Neither calculated nor measured, every value below is a machine-learned model's estimate of what the named method would find. Some random noise has been added.

If you need the capture energy (drop in energy on adding one neutral interstitial to the neutral cluster) for an extra Cr atom between lattice sites held at a cluster of two Se substituted next to a vacancy in germanium, ML-HSE06 gives 2.4 eV.
Checked the ML-r2SCAN relaxed adhesion energy (work per area to split the interface, minimized over which surface keeps the impurity) for the interface between CuAu(101) and SiC(10-10) (4H structure) containing 4.0e14 atoms/cm² of H (remark: not checked against measurements) and got 1.0 J/m2.
The predicted binding energy (neutral pair relative to its separate neutral parts, positive if bound) for the 1NN complex of Zr substituting for Si with Ti at an interstitial site in Si3N4 (P63/m), using ML-HSE06, is 0.92 eV.
If ML-r2SCAN is used for the Sr5Ge3/SiGe(001) heterointerface hosting a single Pt interstitial (remark: an idealized interface), the resulting segregation energy (negative when the best interface site is more stable than a site inside the semiconductor) is -2.25 eV.
Based on ML-r2SCAN, the segregation energy per dopant atom for an interface between amorphous Y0.8Al0.2O1.5 and Si(001) containing O at an interstitial site (remark: an idealized interface; a learned potential made the glass) is estimated at -1.6 eV.
If you need the binding energy (neutral pair relative to its separate neutral parts, positive if bound) for an extra Pt atom on the monolayer taken up by a vacancy left by a missing Mo atom in monolayer MoTe2, ML-HSE06 gives 3.74 eV.
The ML-HSE06 pair binding strength (energy by which the neutral pair lies below its separate neutral constituents) for monolayer WS2 containing Bi occupying one W site and one S atom adsorbed on the sheet as nearest neighbours is about 1.12 eV.
Result for Sb(0001)/Zr-ended ZrB2(0001) (aluminium diboride structure) with H at 6.7 atoms per nm² between film and substrate (remark: this method has passed no lab check, and failed one on pairs that react), ML-r2SCAN+rVV10 level, relaxed work of separation (cost per unit area of detaching the film, with the impurity on the more favourable face): 1.32 J/m2.
Using ML-r2SCAN+rVV10, we find that the relaxed work of separation (cost per unit area of detaching the film, with the impurity on the more favourable face) for the interface between Pt(001) and Li-ended LiAlO2(101) (γ-LiAlO2 structure) containing Mn at 3.2 atoms per nm² (remark: this method failed a lab check: a work of adhesion's change between two substrates) is about 2.06 J/m².
The ML-HSE06 functional places the binding energy (neutral pair relative to its separate neutral parts, positive if bound) for interstitial Co paired with Ru on the Zn sublattice at nearest-neighbour distance in wurtzite ZnO at 2.4 eV.
For the centre in ZnTe resulting from the capture of interstitial Au by a vacant Zn site, the neutral binding energy (referenced to the two isolated neutral defects, positive if pairing is favoured) at the ML-HSE06 level of theory is 2.4 eV.
This section concerns the Al-on-Si substitution at the junction of CaGe (CrB type) and Si(001) (remark: an idealized interface), whose segregation energy per atom (most stable interface position minus a position inside the semiconductor) in ML-r2SCAN is -1.03 eV.
The ML-HSE06 result for the trap binding energy (last interstitial only, all species neutral, positive if trapped) of the vacancy-dopant cluster Zn2V in Si after capturing one W atom in an interstitial position is about 2.7 eV.
The dopant segregation energy for a single Zn interstitial at the interface between La (fcc) and SiGe(001) (remark: an idealized interface), according to ML-r2SCAN, is about -2.73 eV.
The ML-r2SCAN+rVV10 value of the relaxed separation work for K(110) deposited over F at 3.3 atoms per nm² on C-ended ζ-Fe2N-type W2C(110) (remark: this method has passed no lab check, and failed one on pairs that react) is about 1.11 J/m2.
